Estimates, from a fitted model

For each compound: ML-estimated Knoop hardness [gigapascals]; ML-estimated heat conductivity [W/(cm K)]
Ca₂FeSe₃ 1.9 0.0146
Nd5Ge2C2 4.3 0.0170
InB6 18 0.363
BaAlH5 3.4 0.0307
AgTe₁₂ 1.0 0.0169
V₂AlB₂ 12 0.329
GaO12 (I4/mmm) 2.2 0.0215
In₀.₉₂Hg₀.₀₈ (I4/mmm, #139) 0.43 0.401
Er₅Yb₅Al₁₂Pt₄Si₆ 6.3 0.141
Si₀.₉₁Ga₀.₀₉ 9 0.186
Zr₂BSe (P6₃/mmc, #194) 9 0.201
B₄NbNi 25 0.349
Ca₀.₉₃₁Mg₂.₀₅₁Sc₀.₀₁Al₀.₀₀₈ 2.0 0.443
CeBiBe₅ 8.0 0.071
Ni₀.₆Cu₀.₄ 2.6 1.13
Nb₀.₉₉Pd₀.₀₁ 0.9 0.443
MgMn₂ 5.1 0.108
Ce₂Ga₁₀Ni₃ 5.0 0.214
Ti₄Sr₂O 3.6 0.0204
LiAl₂Ni 3.3 0.98
Yb₃PmSi₃O₁₂ 10 0.0365
BBiW 5.6 0.205
Ag₆Ge₅ 2.6 0.207
O₂S₂.₅₃₆Sb₀.₀₃ (I4̄3d, #220) 1.6 0.0261
B₁₃O₂ 36 0.90
As₂CuSbTe₆ 1.3 0.0081
Ba₃Hf₂MoO₉ 11 0.0419
Fe7Pt 3.4 0.401
ZrGa₁₂ 3.0 0.248
Cd₁₁Sb₂ 0.9 0.233
Co0.4Mn0.3Fe0.1Cr0.2 4.1 0.161
CaCu₂Sn 3.6 0.342